* BaTa4Nb8Si6B (space group I212121): ML-r²SCAN plasma energy ħω_p 2.44 eV
* TmMo6S8(11-20) (space group R-3): ML-r²SCAN electron work function 5.25 eV